PtRuIrSn (space group F-43m), (110) surface by ML-RPBE -> E_ads(N) from RPBE -0.05 eV
Cl9F7Ir2K4Tc (space group P-421m, tetragonal) by ML-r²SCAN+rVV10 -> hole eff. mass 10.3 m_0
BiRhSe (space group P213, cubic), neutral missing Se atom, under selenium-rich conditions by ML-r²SCAN+rVV10 -> defect formation enthalpy ΔHf 3.13 eV
CeOs2 (space group P63/mmc, hexagonal), (0001) slab by ML-r2SCAN -> surface energy 1.99 J/m2